Estimated by a model fitted to DFT

ML-predicted HSE06 gives the Ta_Hf substitutional defect with the N_i defect as its nearest neighbour in HfO2 (space group Pca21) a binding energy at E_F = the host's own trapped hole's level of -0.81 eV. ML-estimated HSE06 gives Fe occupying one Si site as a nearest neighbour of one C atom in an interstitial position in 4H-SiC (space group P63mc) a defect-pair binding energy for Fe_Si(-1) + C_i(+1) → Fe_Si–C_i(0) of 2.31 eV. ML-predicted HSE06 gives a single Cr interstitial with one Ag atom in place of a host Si atom as its nearest neighbour in silicon a binding energy when E_F lies at the valence band's top of 0.87 eV. surrogate HSE06 predicts that a Li_i interstitial beside substitutional Zn on the Al sublattice in θ-Al2O3 (space group C2/m) has a neutral binding energy of 6.42 eV.